Machine-learning estimates, not calculations

Formula  Method  Remark  Work of separation [J m⁻²]
PtSe2(0001) [P-3m1]/Ba3As2O8(0001) [R-3m] stack  estimated r2SCAN+rVV10  this method failed a lab check: work of separation  0.3
P63/mmc Be(0001) on Cmcm Pd3Te2(110)  estimated r2SCAN+rVV10  -  2.4
Fd-3m LaPt2(111) on P63/mmc CuS(0001)  estimated r2SCAN+rVV10  -  2.5
YPt3(110) [Pm-3m]/Cu2GeSe3(010) [Cc] stack  estimated r2SCAN+rVV10  this method failed a lab check: work of separation  2.5
La(111)/Al-terminated LiAlO2(101) stack  estimated r2SCAN+rVV10  this method failed a lab check: a work of adhesion's change between two substrates  2.2
Pm-3m BaSnO3(110) on Fd-3m Gd2Sn2O7(110)  estimated r2SCAN+rVV10  -  1.5
Pm-3m ZrRh3(110) on R-3m B13C2(0001)  estimated r2SCAN+rVV10  -  4.4
LuMg(100) [Pm-3m]/SmRh(110) [Pm-3m] stack  estimated r2SCAN+rVV10  -  2.7
IrO2(101) [P4_2/mnm]/Co(110) [Fm-3m] stack  estimated r2SCAN+rVV10  -  3.2
Ti2O(0001) [P-3m1]/PbBrF(001) [P4/nmm] stack  estimated r2SCAN+rVV10  this method failed a lab check: work of separation  1.6
Cu(111) [Fm-3m]/AuBr(001) [P4_2/ncm] stack  estimated r2SCAN+rVV10  this method failed a lab check: work of separation  0.5
MoC(10-10) [P-6m2]/ZrPtGe(001) [Pnma] stack  estimated r2SCAN+rVV10  -  3.8
ZrRh3(100) [Pm-3m]/AlInN2(010) [Pmc2_1] [wurtzite (10-10)] stack  estimated r2SCAN+rVV10  this method failed a lab check: work of separation  3
LaS(100) [Fm-3m]/HfSe3(10-1) [P2_1/m] stack  estimated r2SCAN+rVV10  this method failed a lab check: work of separation  1.8
MoTe2(0001) [P6_3/mmc]/Rb2Se(111) [Fm-3m] stack  estimated r2SCAN+rVV10  -  0.2
Th(100) [Fm-3m]/MnIr(112) [P4/mmm] stack  estimated r2SCAN+rVV10  -  3.7
MoP(10-11) [P-6m2]/TbMg(100) [Pm-3m] stack  estimated r2SCAN+rVV10  -  3.3
SrO(100) [Fm-3m]/Ge2Sb2Te5(0001) [P-3m1] stack  estimated r2SCAN+rVV10  -  0.4
LaZn5(0001) [P6/mmm]/In(001) [I4/mmm] stack  estimated r2SCAN+rVV10  -  1.8
TiSi2(010) [Cmcm]/MoSi2(001) [I4/mmm] stack  estimated r2SCAN+rVV10  -  3.3
PtSn(10-10) [P6_3/mmc]/Lu(10-10) [P6_3/mmc] stack  estimated r2SCAN+rVV10  -  3.3
Nb2AlC(0001) [P6_3/mmc]/FePt(100) [P4/mmm] stack  estimated r2SCAN+rVV10  -  5.2
CoAl(110)/Ni2B(112) stack  estimated r2SCAN+rVV10  this method has passed no lab check, and failed one on pairs that react  4
Cmcm BaZnOS(110) on Fm-3m Tl2PtCl6(111)  estimated r2SCAN+rVV10  -  0.6
Re(0001) [P6_3/mmc]/V3Sb(100) [Pm-3n] stack  estimated r2SCAN+rVV10  -  4.3
Zn(0001)/YB2(10−11) stack  estimated r2SCAN+rVV10  this method has passed no lab check, and failed one on pairs that react  2.1
ErAs(100) [Fm-3m]/BP(100) [F-43m] stack  estimated r2SCAN+rVV10  this method failed a lab check: work of separation  1.7
Fe(110) on SiO2(111) (α-cristobalite structure)  estimated r2SCAN+rVV10  this method failed a lab check: a work of adhesion's change between two substrates  1.2
P-3m1 ZrSe2(0001) on C2/m Sc2Si2O7(010)  estimated r2SCAN+rVV10  -  0.4
Ag(100) [Fm-3m]/BaTe2(100) [I4/mcm] stack  estimated r2SCAN+rVV10  this method failed a lab check: work of separation  1
Fd-3m LiGa(110) on Pca21 PtGeSe(010)  estimated r2SCAN+rVV10  this method failed a lab check: work of separation  1.2
NbIr(100) [P4/mmm]/MoS2(0001) [P6_3/mmc] stack  estimated r2SCAN+rVV10  this method failed a lab check: work of separation  1.9